Ca$_{5}$V$_{6}$Cr$_{5}$O$_{26}$ (space group C2)
functional: ML-r²SCAN
remark: without LO-TO splitting
highest optical phonon frequency at Γ: 822 1/cm

CaEuPSe$_{4}$ (space group I$\bar{4}$)
functional: ML-PBEsol+U
remark: without LO-TO splitting
highest optical phonon frequency at Γ: 369 1/cm

CdPtIn (space group P$\bar{6}$2m)
functional: ML-r²SCAN
remark: without LO-TO splitting
highest optical phonon frequency at Γ: 171 1/cm

Si2SnO6 (space group P63/mmc)
functional: ML-r²SCAN
remark: without LO-TO splitting
highest optical phonon frequency at Γ: 1137 1/cm

CaCrBiSe$_{4}$ (space group P2$_{1}$)
functional: ML-r2SCAN+rVV10
remark: without LO-TO splitting
highest optical phonon frequency at Γ: 269 1/cm

Mg$_{2}$HgSe$_{3}$ (space group Fdd2)
functional: ML-r²SCAN
remark: without LO-TO splitting
highest optical phonon frequency at Γ: 307 1/cm

SrPtF$_{6}$ (space group P$\bar{3}$1c)
functional: ML-r2SCAN+U
remark: without LO-TO splitting
highest optical phonon frequency at Γ: 631 1/cm

RbFe$_{9}$O$_{2}$F$_{26}$ (space group C2)
functional: ML-r2SCAN+U
remark: without LO-TO splitting
highest optical phonon frequency at Γ: 735 1/cm

Ga(BrO$_{3}$)$_{3}$ (space group P6$_{3}$)
functional: ML-r²SCAN
remark: without LO-TO splitting
highest optical phonon frequency at Γ: 892 1/cm

BaCaGe$_{2}$O$_{6}$ (space group Fm$\bar{3}$m)
functional: ML-HSE06
remark: without LO-TO splitting
highest optical phonon frequency at Γ: 773 1/cm

LiMn2F7 (space group C2/c)
functional: ML-PBEsol+U
remark: without LO-TO splitting
highest optical phonon frequency at Γ: 651 1/cm

KTlGa$_{2}$S$_{4}$ (space group C2/c)
functional: ML-r2SCAN+rVV10
remark: without LO-TO splitting
highest optical phonon frequency at Γ: 396 1/cm

Pb$_{2}$ZnSi$_{2}$O$_{7}$ (space group Fddd)
functional: ML-r²SCAN
remark: without LO-TO splitting
highest optical phonon frequency at Γ: 1010 1/cm

TaOs$_{2}$ (space group I4$_{1}$/a)
functional: ML-r²SCAN
remark: without LO-TO splitting
highest optical phonon frequency at Γ: 210 1/cm

SbInTa$_{2}$O$_{8}$ (space group P$\bar{1}$)
functional: ML-r²SCAN
remark: without LO-TO splitting
highest optical phonon frequency at Γ: 907 1/cm

NiIn$_{2}$F$_{8}$ (space group C2/m)
functional: ML-r2SCAN+U
remark: without LO-TO splitting
highest optical phonon frequency at Γ: 593 1/cm